Estimated by a model fitted to DFT

| formula | space group | system | theory | binding energy (positive if they attract) (between neutral defects) [eV] |
|---|---|---|---|---|
| polar orthorhombic HfO2 | Pca21 | Sr on Hf's site next to W on Hf's site | ML-estimated HSE06 | 5.13 |